Rough figures, taken from calculations and perturbed at random.

Applied to the S–Ba complex (SO–BaHf) in baddeleyite-type HfO2, approximate PBE0 gives the binding energy Eb (positive means attraction) for Ba_Hf²⁻ + S_O²⁺ -> (Ba_Hf–S_O)⁰ as about 2.6 eV.
The predicted activation energy of diffusion for vacancy-mediated vanadium diffusion on the Rh sublattice in fcc Rh, using approximate r2SCAN, is 3.0 eV.
This section concerns P6_3mc CdSe (11-20)/I4_1/a SrMoO4 (112), whose conduction band step from the substrate to the film in approximate r²SCAN+rVV10 with HSE06 band edges is -1.81 eV.
The entry for Te in place of As at the interface of Al0.25Ga0.75As on GaAs(001) (1.56×10¹⁴ per cm²) records the approximate r2SCAN bulk-to-interface segregation energy ΔE_seg (Al0.25Ga0.75As bulk reference) as -0.03 eV.
Next is F on O's site next to N on O's site in monoclinic HfO2 (P21/c), where approximate HSE06 puts the binding energy Eb (positive means attraction) for neutral pair from neutral constituents at about 4.5 eV.
The change in electron Schottky barrier height obtained with approximate r²SCAN (VASP, relaxed, k points: 4) for the Al-for-Si substitution at plane 4, site 1 (4-fold coordinated by Si) in a-Ti0.50Si0.50-on-Si contact sample 14 is about 0.58 eV.
As for ML WSSe (S side down)/Pd (111) (remark: this method failed a lab check: a barrier's change between two contacts, against spectra), the φBn with approximate r²SCAN+rVV10 with HSE06 band edges comes out at 1.0 eV.
In approximate r²SCAN+rVV10 with HSE06 band edges, the conduction band step from the substrate to the film associated with P-1 Nb2Se9 (010)/R-3m Ba2NF (01-12) is -0.74 eV.
Method: approximate r²SCAN (Ansatz, on VASP's structure); property: change in electron Schottky barrier height; structure: the Ga dopant occupying Si site 2 in plane 2 of an amorphous Ti0.50Si0.50 contact to Si (1 Ti and 4 Si nearest neighbors, sample 7); value: -0.03 eV.
Method: approximate r2SCAN; property: migration barrier for 3D diffusion; structure: Cd migration by the vacancy mechanism in ZnSe (F-43m, zinc-blende, on Zn's site, paired with a vacancy of Zn, charge -2); value: about 1.1 eV.
For reference, the approximate HSE06 migration barrier for 3D diffusion for C diffusing interstitially in diamond-cubic Ge (net charge 0, unpaired electrons: 2) is 0.83 eV.
Approximate r²SCAN with HSE06 band edges puts the φBp for NbIr on 6H-SiC(0001) (remark: this method failed its lab check) at 2.31 eV.
Note on the N–F complex (NO–FO) in c-In2O3: binding energy Eb (positive means attraction) for F_O⁺ + N_O²⁺ -> (F_O–N_O)³⁺ with approximate PBE0 is about -0.6 eV.
For a system consisting of the junction between Ga0.9375In0.0625Sb and AlSb, coherently strained to (110)-oriented InAs0.6875Sb0.3125, the approximate HSE06+SOC conduction band step from the first layer to the second layer is 0.74 eV.
Here the bulk-to-interface segregation energy ΔE_seg (Si0.5Ge0.5 bulk reference) for Cu as an interstitial at the interface of Si0.5Ge0.5 on Si(111) (0.65×10¹⁴ per cm²) (remark: another sort of site lies lower; the alloy is an ordered stand-in) is given by approximate r2SCAN as about -0.23 eV.
